ML estimates for possibly hypothetical materials.

Task: estimate the ML-DFT-r2SCAN result for CoSe2 (cobalt selenide) (#2) (at 300 K).
Answer: lattice thermal conductivity at a grain size of 100 nm 3.78 W m⁻¹ K⁻¹

Q: What does ML-DFT-r2SCAN give for Ba10Hf4Be3N14 (barium hafnium beryllium nitride) (#160) (at 300 K)?
A: The lattice thermal conductivity at a grain size of 100 nm is 1.27 W m⁻¹ K⁻¹.